Neural-network predictions for real and hypothetical materials (not first-principles results).

Sr2ScAlSe5 (P-1) was studied in ML-DFT-r2SCAN, where its B$_{0}$ equals 41.1 GPa.
Within ML-DFT-r2SCAN, La3Ni26 (P-3m1) is found to have an electron-phonon resistivity at 300 K of 28.0 micro-ohm cm.
Within ML-r2SCAN+rVV10, Nb$_{3}$AlTe$_{7}$Au$_{2}$ (P2$_{1}$, monoclinic) is found to have a Tr(κ$_{L}$)/3 of the isotopically pure material at room temperature (BTE, r2SCAN functional) of 1.99 W m-1 K-1.
Ti4GaB6 (Pmmm) was studied in ML-DFT-r2SCAN, where its formation energy per atom equals -0.97 eV atom⁻¹.
Within ML-DFT-r2SCAN, a Mn$_{2}$CoRu(100) slab (F$\bar{4}$3m, cubic) is found to have a γ$_{surf}$ of 2.20 J/m2.
Pd$_{4}$SbP (Cmc2$_{1}$, orthorhombic) was studied in ML-DFT-r2SCAN, where its B$_{0}$ equals 142 GPa.
Within ML-r2SCAN+rVV10 with HSE06 band edges, Pm-3n Mo3Ge(100) on Pm-3m Mg3NF3(100) (remark: this method failed a lab check) is found to have a barrier height Φ$_{Bn}$ of 2.22 eV.
the hexagonal Ti(0001)/SiO$_{2}$(100) (I$\bar{4}$2d) interface was studied in ML-r2SCAN+rVV10 with HSE06 band edges (remark: this method failed a lab check), where its barrier height Φ$_{Bn}$ equals 2.47 eV.
Within ML-DFT-r2SCAN, an Y$_{2}$ZrN$_{3}$(102) slab (P4/mmm, tetragonal) is found to have a vacuum work function of 1.76 eV.
Within ML-r2SCAN with HSE06's shift, S-Ge-Sb glass (40 at.% Ge and 17 at.% Sb, balance S) (remark: a learned potential made the glass; this method failed a lab check) is found to have a predicted E$_{Tauc}$ of 0.69 eV.
Within ML-DFT-r2SCAN, an InSbO$_{4}$(010) slab (Cmmm, orthorhombic) is found to have an E$_{vac}$ − E$_{VBM}$ of 7.73 eV.
Within ML-r2SCAN+rVV10, a MnFe$_{5}$(001) slab (P2/m, monoclinic) is found to have a vacuum work function of 4.23 eV.
Pd and Ir on each other's sites in Ir$_{2}$Pd$_{9}$ (P2$_{1}$/c, monoclinic) (charge: 0) was studied in ML-DFT-r2SCAN, where its E$_{f}$ (close antisite pair) equals -0.11 eV.
Zr$_{6}$Mn$_{2}$In$_{8}$Co$_{3}$Tc$_{3}$ (P$\bar{6}$, hexagonal) was studied in ML-DFT-r2SCAN, where its G equals 59 GPa.
CsBaTaSe$_{4}$ (P2$_{1}$/m, monoclinic) was studied in ML-r2SCAN+rVV10, where its average electron effective mass equals 1.36 m_e.
B-C-Hf glass (35 at.% C and 6 at.% Hf, balance B, ρ = 2.369 g/cm³) was studied in ML-r2SCAN+rVV10 (remark: a learned potential made the glass), where its E$_{form}$ equals 0.17 eV atom⁻¹.
Pt$_{8}$Mg (I4/mmm, tetragonal) was studied in ML-DFT-r2SCAN, where its predicted band gap E$_{g}$ equals 0.00 eV.
a NaTbP$_{2}$S$_{6}$(10$\bar{3}$) slab (P$\bar{1}$, triclinic) (from the bulk band edges) was studied in ML-DFT-HSE06 (remark: 4f levels left out), where its E$_{vac}$ − E$_{VBM}$ equals 6.73 eV.
the hexagonal Mg(0001)/tetragonal InGaSb$_{2}$(001) [zincblende (100)] interface was studied in ML-r2SCAN+rVV10 with HSE06 band edges (remark: this method failed a lab check), where its barrier height Φ$_{Bn}$ equals 0.06 eV.
In$_{0.875}$Ga$_{0.125}$As/In$_{0.5}$Al$_{0.5}$P on GaP(110) was studied in ML-HSE06+SOC (remark: this method failed a lab check), where its band offset VBM(In$_{0.875}$Ga$_{0.125}$As) − VBM(In$_{0.5}$Al$_{0.5}$P) equals 1.13 eV.
Within ML-r2SCAN+rVV10, hafnium lutetium oxide glass (Hf$_{0.77}$Lu$_{0.23}$O$_{1.885}$) (remark: a learned potential made the glass) is found to have a Young's modulus of 143 GPa.
crystalline Al$_{3}$Mo on top of a-ZrO$_{2}$, interfacial oxygen 4.5 nm⁻² was studied in ML-DFT-r2SCAN (remark: a learned potential made the glass), where its unrelaxed work of separation equals 2.68 J/m2.
amorphous Si55Al25Ti20 oxide was studied in ML-DFT-r2SCAN (remark: a learned potential made the glass), where its static relative permittivity equals 6.28.
Within ML-r2SCAN+rVV10 with HSE06 band edges, a cubic GaN(110)/tetragonal CuGaS$_{2}$(101) junction is found to have a band offset VBM(GaN) − VBM(CuGaS$_{2}$) of -1.08 eV.
Within ML-DFT-r2SCAN, V$_{3}$Zr on top of a-ZrO$_{2}$, interfacial oxygen 2 nm⁻² (remark: a learned potential made the glass) is found to have an unrelaxed work of separation of 4.06 J/m2.
SrCdF$_{4}$ (P4$_{2}$/mmc, tetragonal) was studied in ML-DFT-HSE06, where its predicted band gap E$_{g}$ equals 6.28 eV.
Within ML-r2SCAN with HSE06 band edges, F on O's site in Sr2Al2O5 (Ima2) (remark: further charges may be stable) is found to have a (+/0) charge transition level above the VBM of 4.24 eV.
crystalline NbTiC2 on amorphous HfO2 with 2 O/nm² between them was studied in ML-DFT-r2SCAN (remark: a learned potential made the glass; this method failed a lab check), where its effective metal work function equals 5.40 eV.
TaZr on top of a-Al$_{2}$O$_{3}$, interfacial oxygen 4.5 nm⁻² was studied in ML-DFT-r2SCAN (remark: a learned potential made the glass; this method failed a lab check), where its effective metal work function equals 3.71 eV.
A Co$_\text{Mg}$ center in LaMg$_{2}$NbN$_{4}$ (Pmn2$_{1}$, orthorhombic) was studied in ML-r2SCAN with HSE06 band edges (remark: further charges may be stable), where its (+/0) charge transition level above the VBM equals 1.18 eV.
Within ML-DFT-r2SCAN, Na$_{3}$SbTe$_{4}$ (I$\bar{4}$3m, cubic) is found to have a formation energy per atom of -0.66 eV atom⁻¹.
Sr3CaAu (Imm2) was studied in ML-DFT-r2SCAN, where its predicted band gap E$_{g}$ equals 0.00 eV.